Values estimated by a neural network for real and hypothetical materials.

Calculations on amorphous 70.1SiO2-29.9Ta2O5 (mol%) with ML-r²SCAN with HSE06's shift (remark: a learned potential made the glass; this method failed a lab check) yield an estimated Tauc gap of 5.13 eV.
With ML-DFT-r2SCAN, we obtain for V_{Te}⁰ in orthorhombic Ca2SiTe4 in Pnma (in the tellurium-rich limit) a formation energy E_f of 2.27 eV.
Calculations on a (31-2)-oriented monoclinic TaLiSiO5 surface in C2/c with ML-r²SCAN+rVV10 yield a surface energy γ of 1.34 J/m².
Calculations on Mn2CoGe in Imm2 with ML-DFT (LDA) yield a modulus of rigidity (G) of 96 GPa.
Calculations on tetragonal TiMnCaN3 in P4/nmm with ML-DFT-r2SCAN yield an estimated electronic band gap of 0.00 eV.
Calculations on WTe2(001) on a WN(10-10) substrate with ML-r²SCAN+rVV10 (remark: this method failed a lab check) yield a work of separation of 0.44 J/m².
Calculations on Si_{Al} in rhombohedral Al4HgSb4Te in R3m with ML-DFT-HSE06 (remark: further charges may be stable) yield an acceptor ionization energy (0/−) of 1.27 eV.
Calculations on V4O7F5 in P1 with ML-r²SCAN+U yield a high-frequency dielectric constant ε_∞ of 4.42.
With ML-HSE06+SOC, we obtain for In0.5Ga0.5As/In0.1875Al0.3125Ga0.5As on GaP(001) (remark: this method failed a lab check) a conduction band offset ΔE_c (positive if lower in In0.5Ga0.5As) of 0.37 eV.
Calculations on the AuIn2(111)–1L-phosphorene interface with ML-r²SCAN+rVV10 with HSE06 band edges (remark: this method failed a lab check) yield an electron Schottky barrier of 0.37 eV.
Calculations on a (021)-oriented monoclinic Ni3CoFe surface in Cm with ML-DFT-r2SCAN yield an electron work function of 4.71 eV.
Calculations on ZrW2/Si(111) with ML-r²SCAN with HSE06 band edges (remark: this method failed a lab check) yield an electron Schottky barrier of 0.31 eV.
Calculations on rhombohedral RuInO4 in R3m with ML-DFT-r2SCAN yield a compression modulus of 176 GPa.
Calculations on amorphous Si0.91Na0.09O0.894N0.647 with ML-r²SCAN with HSE06's shift (remark: a learned potential made the glass; this method failed a lab check) yield an estimated Tauc gap of 5.22 eV.
With ML-DFT-r2SCAN, we obtain for monoclinic Cd4TeSeO2 in P2_1/c (temperature: 300) an isotopically pure average lattice thermal conductivity at 300 K (r2SCAN, BTE) of 1.17 W/m-K.
Calculations on amorphous Hf88Al12 oxynitride with 8% N with ML-r²SCAN+rVV10 (remark: a learned potential made the glass) yield a modulus of elasticity of 156 GPa.
With ML-r²SCAN+rVV10, we obtain for Fm-3m Ca(110) on R-3c InF3(01-12) (remark: this method failed a lab check) a work of separation of 4.27 J/m².
Calculations on I-42m Zr3GeO8(001) on Pm-3m PbTiO3(100) with ML-r²SCAN+rVV10 (remark: this method failed a lab check) yield a work of separation of 1.75 J/m².
Calculations on SrHfO3/Ba0.5Ca0.5HfO3 on SrTiO3(001) with an ML model of a dielectric-dependent hybrid+SOC (remark: this method failed a lab check) yield a valence band offset ΔE_v (positive if lower in Ba0.5Ca0.5HfO3) of 0.00 eV.
Calculations on a (010)-oriented orthorhombic Pt5Ge2 surface in Ibam with ML-DFT-r2SCAN yield an electron work function of 5.14 eV.
Calculations on a (001)-oriented tetragonal YGe2TaO8 surface in I-4m2 (from the bulk band edges) with ML-DFT-r2SCAN yield a valence band maximum below the vacuum level of 7.84 eV.
With ML-r²SCAN with HSE06 band edges, we obtain for Vac_{O} in monoclinic V4Y9BaO21 in P2/c (optimal growth conditions for forming the defect) (remark: further charges may be stable) a formation energy with the Fermi level at midgap of 0.85 eV.
Calculations on the LaScO3/SrHf0.5Ti0.5O3 heterojunction, pseudomorphic on SrTiO3(001) with an ML model of a dielectric-dependent hybrid+SOC (remark: this method failed a lab check) yield a conduction band offset ΔE_c (positive if lower in LaScO3) of -1.77 eV.
With ML-DFT-r2SCAN, we obtain for tetragonal Pt2Fe5Mn in P-4m2 a formation energy of -0.22 eV per atom.
With ML-DFT-r2SCAN, we obtain for Y4Be3O9 in R3 an estimated electronic band gap of 4.85 eV.
Calculations on orthorhombic AgScSrTe2S in Cmcm (for T = 300 K) with ML-r²SCAN+rVV10 yield a κ_lat without phonon-isotope scattering of 1.53 W/m-K.
With ML-r²SCAN with HSE06 band edges, we obtain for LaB6/Si(100), with Y segregated at the interface (remark: this method failed a lab check) an electron Schottky barrier of 0.28 eV.
Calculations on monoclinic Mn5(HVO4)2(VO4)2·4H2O in C2/c with ML-DFT-HSE06 yield an estimated electronic band gap of 2.54 eV.
With ML-r²SCAN+rVV10 with HSE06 band edges, we obtain for AlAsO4(01-12) contacted by PdCoO2(01-15) (remark: this method failed a lab check) an electron Schottky barrier of 2.23 eV.
With ML-DFT-r2SCAN, we obtain for CsGdF4 in P21/m a m_e* of 12.9 m₀.
Calculations on the ZrSiSe–1L-ZrNCl interface with ML-r²SCAN+rVV10 with HSE06 band edges (remark: this method failed a lab check) yield an electron Schottky barrier of 0.37 eV.
Calculations on cubic Ti2CaSrO6 in P4_332 with ML-r²SCAN+rVV10 yield a m_e* of 0.79 m₀.